ML estimates for known or invented materials (not calculations)

Calculations on tetragonal Cr8In5Fe12Si25 [P4/mmm] with ML-r²SCAN yield an estimated energy gap of 0.00 eV. Calculations on K(110) on Sb2O3(100) (valentinite structure) with ML-r2SCAN+rVV10 (remark: this method failed a lab check) yield a work of separation of 0.19 J m⁻². With ML-r2SCAN+rVV10, we obtain for NaC10N2H6I4Cl2 [P-1] a hole effective mass m_p* of 3.03 m_e. With ML-r2SCAN with hybrid band edges, we obtain for amorphous Al0.8Ca0.2O1.4 on 4H-SiC (remark: a learned potential made the glass; this method failed a lab check) a conduction-band offset (Al0.8Ca0.2O1.4 minus 4H-SiC) of 0.87 eV.